Learned estimates of DFT results for real and hypothetical materials

[ML-r²SCAN+rVV10 with HSE06 band edges] RbTbSe2(10-11) covered by CaO(100) (remark: 4f levels left out): valence band offset Ev(CaO) − Ev(RbTbSe2) = 0.14 eV
[ML-r²SCAN+rVV10 with HSE06 band edges] P3221 CaIr2P2(10-10) on Fd-3m Si(100), fit 3: valence band offset Ev(CaIr2P2) − Ev(Si) = 0.41 eV